Machine-learning estimates, not calculations

ML-r2SCAN+rVV10 gives the lithium(110)/Ti₂GaN(10-11) interface a work of separation of 1.8 J/m².
ML-r2SCAN+rVV10 gives the nickel monoboride (110)/BaMg₂Bi₂(10-11) interface (remark: this method failed a lab check: work of separation) a work of separation of 1.7 J/m².
ML-r2SCAN+rVV10 predicts that the ruthenium(0001)/magnesium(10-10) interface has a work of separation of 2.9 J/m².
ML-r2SCAN+rVV10 predicts that a tantalum(110)/yttrium monosilicide (111) stack (remark: this method has passed no lab check, and failed one on pairs that react) has a work of separation of 3.2 J/m².